Compound  Symmetry  Case  Method  Remark  Result
amorphous Y27.6La12.4O60  -  -  ML-r2SCAN+rVV10  a learned potential made the glass  formation energy per atom -3.75 eV per atom
Zn0.8125Cd0.1875S/In0.5625Al0.4375Sb heterojunction on GaSb(110)  -  -  ML-HSE06 + spin-orbit coupling  this method failed a lab check  band offset VBM(Zn0.8125Cd0.1875S) − VBM(In0.5625Al0.4375Sb) -1.56 eV
IrPd3Al4  P4/mmm  -  ML-r2SCAN  -  plasma frequency ωp 6.22 eV
amorphous cobalt-niobium-magnesium-phosphorus (15 at.% Co, 15 at.% Nb, 4 at.% Mg and 66 at.% P)  -  -  ML-r2SCAN  a learned potential made the glass  mass per unit volume 4.91 g/cc
LaOs2/CdZnTe2(110) interface  -  -  ML-r2SCAN  -  interfacial energy σ -0.85 J m-2
Nb3HfN  Pnma  (100) surface  ML-r2SCAN  -  surface energy σ 2.39 J m-2
Ba2SmInSe5  Cmc21  (010) slab, from the bulk band edges  ML-r2SCAN+rVV10  4f levels left out  VBM depth below vacuum 6.08 eV
Ag3Ti2Zn3  P63/mcm  -  ML-r2SCAN  -  compression modulus 109 GPa
Ti6Ge2N  P-3m1  (11-20) slab  ML-r2SCAN  -  surface energy σ 2.03 J m-2
Na3Mn2Cl8  C2/m  -  ML-r2SCAN+U  -  E_f -1.68 eV per atom
Au with N in solid solution (700 K)  -  -  ML-r2SCAN  -  grain-boundary segregation free energy ΔG_seg -0.31 eV
PbMg23N16  P1  -  ML-HSE06  -  estimated E_gap 1.43 eV
CaWO3  Pbcm  -  ML-r2SCAN+rVV10  -  E_f -2.66 eV per atom
Fm-3m MgSe(100) on Pm-3m BaSnO3(100)  -  -  ML-r2SCAN+rVV10 with HSE06 band edges  -  band offset VBM(MgSe) − VBM(BaSnO3) 2.30 eV
geminite (CuHAsO4·H2O)  -  -  ML-r2SCAN+U  -  compression modulus 45.7 GPa
Rb3GdI6  C2  -  ML-r2SCAN+rVV10  -  E_f -1.66 eV per atom
CaHgTe2  R-3m  -  ML-r2SCAN  -  estimated E_gap 1.10 eV
monolayer MoSSe (S side down) on Mo(111)  -  -  ML-r2SCAN+rVV10 with HSE06 band edges  this method failed a lab check  n-type SBH 0.70 eV
Co with Ga in solid solution (450 K)  -  -  ML-r2SCAN  -  grain-boundary segregation free energy ΔG_seg -0.20 eV
monolayer α-In2Se3 (octahedral In down) contacted by Zr(10-10)  -  -  ML-r2SCAN+rVV10  -  rigid work of separation 6.34 J m-2
TiH2Cl2  P1  temp. 300 K  ML-r2SCAN+U+rVV10  -  isotopically pure lattice thermal conductivity 6.3 W/(m K)
Sb4Te3  Pm-3m  -  ML-r2SCAN+rVV10  -  compression modulus 47.4 GPa
YPS4  P-1  -  ML-r2SCAN+rVV10  -  E_f -1.18 eV per atom
amorphous SiO2/HfO2 stack with an oxide layer whose cations are 50% europium and 50% strontium  -  -  ML-r2SCAN  a learned potential made the glass; this method failed a lab check; the HfO2 is largely crystalline  shift in threshold voltage -0.844 V